Estimates, from a fitted model

For each compound: ML-estimated band gap [eV]; ML-estimated bulk modulus [GPa]; ML-estimated atomic volume Ω [Å³]
CoO5S2: 3.74 28.1 13.72
AgNb(AsO4)2 [C2/m]: 2.84 55 13.92
CsLaSe2: 3.20 33.6 35.8
Cs3LiO2: 2.48 20.7 26.6
GeAgTeF: 1.34 44.1 20.7
MnP3S6N9O7: 2.66 13.4 17.65
LiMg2NiSbN4: 1.96 111 11.28
Sr3S4: 2.61 49.3 25.9
Ar0.95Ce0.05: 8.72 3.83 37.0
CaGdMgSe3: 2.23 56 24.4
Al0.8B0.2N [P6_3mc]: 5.94 218 9.66
Sb0.15Ga1.85CdSe4: 2.32 40.7 25.7
ZnCu0.01SiAg1.99S4: 3.21 69 20.7
Nb2V2PbO11: 1.99 71 14.39
Sr3B2TeO9: 4.08 97 12.55
CdTaSe3: 0.64 45.8 23.7